Surrogate-model predictions

ML-predicted HSE gives a nearest-neighbor Te_C–O_i pair in 4H-silicon carbide a binding energy (positive if they attract) (Te_C(+2) + O_i(0) → Te_C–O_i(+2)) of 0.11 eV.
ML-HSE gives a nearest-neighbor N_O–S_O pair in rhombohedral lanthanum aluminum oxide (R-3c) a binding energy (positive if they attract) (N_O(-1) + S_O(0) → N_O–S_O(-1)) of 0.09 eV.
ML-estimated HSE predicts that a nearest-neighbor Se_O–Y_Hf pair in monoclinic hafnium dioxide (P2_1/c) has a binding energy (positive if they attract) (Fermi level at mid-gap) of 0.18 eV.
estimated HSE gives a nearest-neighbor C_Al–Ni_i pair in alpha-aluminium oxide (R-3c) a binding energy (positive if they attract) (C_Al(-2) + Ni_i(0) → C_Al–Ni_i(-2)) of 3.39 eV.